{"compound": "tetragonal Bi7 Hf17 Nb3 Ni2", "space_group": "P-4m2", "method": "ML-DFT-r2SCAN", "mean field temperature [K]": 57}